Neural-network predictions for possibly hypothetical materials (not simulated directly)

Ca₆Sb₃P in No. 14 by ML-r²SCAN+rVV10 → effective mass of electrons 0.67 m_e
MgSO4 in Pnma, (100) surface, from the bulk band edges by ML-DFT (r2SCAN) → E_vac − E_VBM 8.77 eV
LaRhAl₃ in No. 107 by ML-DFT (r2SCAN) → intrinsic resistivity at 300 K 28.2 micro-ohm cm
amorphous (TiO₂)₀.₇₉₅(Nb₂O₅)₀.₁₇₅(Ta₂O₅)₀.₀₃ by ML-r²SCAN with HSE06's shift (remark: a learned potential made the glass; this method failed a lab check) → estimated band gap energy by the Tauc method 4.05 eV
RbK₂La₂InS₆ in No. 164 by ML-hybrid DFT (HSE06) → estimated band gap 2.80 eV
BaAu₂AsSe₄ in No. 123 by ML-DFT (r2SCAN) → bulk modulus B_0 49.2 GPa
Ba2Pt3AgSb4 in P-4m2 by ML-DFT (r2SCAN) → bulk modulus B_0 84 GPa
Sr₂LaTaO₆ in No. 225 by ML-DFT (r2SCAN) (remark: without LO-TO splitting) → highest optical phonon frequency at Γ 818 cm⁻¹
I41md NbAs(001) on P-421m BaSe3(100) by ML-r²SCAN+rVV10 (remark: this method failed a lab check) → interfacial work of separation 3.12 J/m2
P-3m1 SrZn2As2(0001) on F-43m BeSe(110) by ML-r²SCAN+rVV10 (remark: this method failed a lab check) → interfacial work of separation 0.37 J/m2
C in R-3m, dilute Ga solute by ML-r²SCAN+rVV10 → ΔH_sol (elemental solute reference) 6.77 eV
Mg₇Nb₃Ga₂SnN₁₃ in No. 6, nitrogen vacancy defect (v_{N}) by ML-DD-RSH-CAM (remark: further charges may be stable) → acceptor ionization energy (−/0) 3.54 eV
Ca₂TeO₅ in No. 14, v_{O} migration, ion charge: -2, path: the easiest by ML-r²SCAN on a learned potential's paths → migration energy 0.78 eV
amorphous Si₇₀Te₃₀ by ML-DFT (r2SCAN) (remark: a learned potential made the glass) → energy of formation 0.14 eV per atom
HgCd₂MgTe₄ in No. 111 by ML-hybrid DFT (HSE06) → estimated band gap 1.52 eV
Si₂N₂O(110) grown on WSe₂(0001) by ML-r²SCAN+rVV10 (remark: this method failed a lab check) → interfacial work of separation 0.36 J/m2